Formula  Method  Remark  Schottky barrier to the conduction band [eV]
monoclinic NbSe₃(001)/monoclinic InGa₃N₄(010) [wurtzite (11-20)] Schottky contact  ML-r2SCAN+rVV10 with HSE06 band edges  this method failed a lab check  0.86
tetragonal Pt₂Si(112)/orthorhombic inverse perovskite Sr₃SiO(001) Schottky contact, coincidence cell 2  ML-r2SCAN+rVV10 with HSE06 band edges  this method failed a lab check  0.74
Pm-3m TiIr3(100) on Cmce P(010)  ML-r2SCAN+rVV10 with HSE06 band edges  this method failed a lab check  0.23
face-centered cubic Pb(111)/orthorhombic PbCl₂(101) Schottky contact, coincidence cell 2  ML-r2SCAN+rVV10 with HSE06 band edges  this method failed a lab check  0.80
cubic RuAl(100)/matlockite-type NdOCl(001) Schottky contact  ML-r2SCAN+rVV10 with HSE06 band edges  this method failed a lab check; 4f levels left out  2.06
P4/nmm HfSiS(001) on P4/nmm LaOCl(001)  ML-r2SCAN+rVV10 with HSE06 band edges  this method failed a lab check  2.35
cubic Ir(111)/cuprite Cu₂O(111) Schottky contact  ML-r2SCAN+rVV10 with HSE06 band edges  this method failed a lab check  1.04
NiAs-type RhTe(10-10)/tetragonal BaSrTi₂O₆(110) [perovskite (100)] Schottky contact  ML-r2SCAN+rVV10 with HSE06 band edges  this method failed a lab check  1.29
hexagonal CuS(0001)/cubic Li₂Te(110) Schottky contact, coincidence cell 3  ML-r2SCAN+rVV10 with HSE06 band edges  this method failed a lab check  1.50
Pnma NiSi(111) on Pm-3m BaSnO3(100), fit 2  ML-r2SCAN+rVV10 with HSE06 band edges  this method failed a lab check  -0.38
tetragonal NbP(101)/cubic ErAuSn(110) Schottky contact  ML-r2SCAN+rVV10 with HSE06 band edges  this method failed a lab check; 4f levels left out  0.13
Fddd TiGe2(111) on P63/mmc BaAgSb(10-10)  ML-r2SCAN+rVV10 with HSE06 band edges  this method failed a lab check  0.55